Estimates for ideal, clean interfaces

We ran ML-estimated r²SCAN+rVV10 on LiAlSi(110) covered by AlSb(100) and found that its work of separation is 0.98 J/m².